Estimates, from a fitted model

Columns: ML-estimated Debye temperature [K]; ML-estimated highest phonon frequency ω_max [cm^-1]; ML-estimated thermal conductivity λ [W m⁻¹ K⁻¹]; ML-estimated modulus of compression [GPa]
BiPd₂ (#227) 175 170 18 120
Rb₂PtSe₀.₃Te₁.₇ 151 190 1.0 28
CuNi2Se3.88S0.12 249 290 6.6 90
Pd₇S₁₃TaY₂ 261 410 1.9 100
In₄YbZn 196 170 26 52
As₂Mo₃O₂Pb₂ 230 500 3.7 110
Pnma Ni2TiO4 573 750 4.7 180
AgSiTi 404 390 4.6 130
MgPt₂Sr₅ 163 180 7.1 30
FeKS₈W₂ (#15) 195 490 2.3 23
Ni₃Re₇ 427 240 38 320
BaSi₃Te 281 450 2.6 45
InLu₂Rh₂ 223 210 24 110
ZrP2S 416 430 5.8 100
SbTa₂Zr 264 230 15 150
BiCaS 186 280 9 43
AsOs₃ 302 260 11 290
Cs₂FeO₂Tl 160 510 0.9 30
AsCePt₃ 205 230 6.8 130
Nb₂₀.₄Fe₀.₁₇₁Ru₅.₅₂₉Ge₃.₉ 407 290 13 220
V₀.₄Ru₁.₆ 456 240 31 280
B₆Br₆NaO₈Te₄ 195 1400 1.8 19
CrCd 272 190 16 80
ErGaRh 229 230 15 110